Surrogate-model predictions

monoclinic HfO2 in P21/c, Re_Hf-V_O pair by ML-estimated HSE06 (remark: shallow levels aren't counted) => position of the 0/-1 level above the VBM 4.48 eV